Approximate values: calculated results with some random noise added.

The pairing energy for C_O^{+2} + K_i^{+1} -> (C_O-K_i)^{+3} (> 0 is attractive) obtained with approximate PBE0 for the complex formed by C incorporated on the O sublattice and K at an interstitial site in alpha-quartz silica (P3_221, No. 154) (remark: C_O–K_i(+3) may not be converged; the host may rearrange around C_O–K_i(+3)) is about -0.98 eV.
For the complex formed by Ca incorporated on the Al sublattice and Ge incorporated on the Al sublattice in aluminum nitride, we find the approximate HSE (0/-2) thermodynamic transition level above the valence band edge to be about 5.40 eV.
Our approximate r2SCAN+rVV10 with HSE06 band edges estimate of the conduction band offset ΔE_c (positive if lower in PbFI) for HfS2/PbFI bilayer is about -0.8 eV.
Next is V_O-mediated C_O diffusion in tetragonal strontium titanate (I4/mcm, No. 140, charge state 0), where approximate r²SCAN puts the highest saddle-point energy for solute jumps at 2.05 eV.
